Neural-network predictions:

two-layer Sb₄Te₃Se₃ was studied in ML-r2SCAN+rVV10 (remark: this method failed a lab check), where its W_sep equals 0.310 J/m2.